Ba3Bi2F [Cmcm] by ML-r2SCAN+rVV10 -> rigidity modulus 16.1 GPa
Ge2TaO6 [C2/c], Ge and Ta on each other's sites, charge: 0 by ML-r²SCAN -> E_f (close antisite pair) 1.44 eV
GdAuO3 [Pnma], (101) surface by ML-r2SCAN+rVV10 -> IP 5.71 eV
Ga4O9Sr3(001) slab [P-1], from the bulk band edges by ML-HSE -> IP 6.80 eV